Machine-learning estimates, not calculations

wurtzite GaN (P63mc), Mn occupying one Ga site adjacent to Zr occupying one Ga site by ML-predicted HSE06 (remark: shallow levels aren't counted) → ε(+2/+1) referenced to the valence band edge 0.41 eV
m-HfO2, single B atom replacing Hf immediately neighbouring a single O interstitial by ML-estimated HSE06 (remark: shallow levels aren't counted) → ε(+2/+1) referenced to the valence band edge 0.55 eV
corundum (Al2O3), Li on Al's site next to Mg on Al's site by ML-predicted HSE06 (remark: shallow levels aren't counted) → +1/0 thermodynamic level (from VBM) 0.67 eV
bixbyite In2O3 (Ia-3), Mg_In substitution paired with an extra, interstitial O atom by surrogate HSE06 (remark: shallow levels aren't counted) → transition level above valence band (+2/+1) 0.23 eV
4H-SiC, nearest-neighbour configuration of the Co_i defect and B occupying one Si site by ML-estimated HSE06 (remark: shallow levels aren't counted) → +1/0 charge-state transition energy above the VBM 1.38 eV
wurtzite AlN, Fe at a site normally held by Al adjacent to a single Ga atom replacing Al by ML-predicted HSE06 (remark: shallow levels aren't counted) → thermodynamic charge transition level (0/-1) from the valence band 3.39 eV
HfZrO4 (Pc), Br on O's site next to Si on Hf's site, an ordered alloy by surrogate HSE06 (remark: shallow levels aren't counted) → thermodynamic +4/+3 level above the valence band 0.54 eV